Estimated by a model fitted to DFT

Within ML-predicted hybrid DFT (HSE06), the Re–Zr complex (Re$_{Hf}$–Zr$_{Hf}$) in monoclinic hafnium oxide [P2$_{1}$/c] (remark: shallow levels aren't counted) is found to have a (2-/3-) CTL above the VBM of 5.65 eV. Within surrogate hybrid DFT (HSE06), vacancy-assisted diffusion of substitutional Y on Si sites in 3C-silicon carbide (q=+1) is found to have a migration barrier of 6.82 eV. Diffusion of interstitial Re in β-gallium oxide (q=+2) was studied in ML-estimated hybrid DFT (HSE06), where its migration barrier equals 1.39 eV.